Formula	Space group	Functional	Result
Ti6IrPt5	C2/m	ML-DFT-r2SCAN	volume 15.3 Å³/atom
Sc2Si4Mo12Pd5	P-42m	ML-optB86b-vdW	volume 15.1 Å³/atom
Ba4IrGe2	C2/m	ML-DFT-r2SCAN	volume 35.6 Å³/atom
Zr18Zn2Pb4C15	P-3m1	ML-DFT-r2SCAN	cohesive energy 6.76 eV/atom
Cr4V2O9	P-3c1	ML-r2SCAN+U	largest spin moment within a sphere 2.46 μB
Ni5Si2GaB2	P4/mbm	ML-DFT-r2SCAN	interband ε2 (1.25 eV) 25.6
Ba3Ca3Mg2Sn8O24	Pmmm	ML-DFT-r2SCAN	birefringence 0.010
TiCr11Al	C2/m	ML-DFT-r2SCAN	lowest plasma frequency 1.16 eV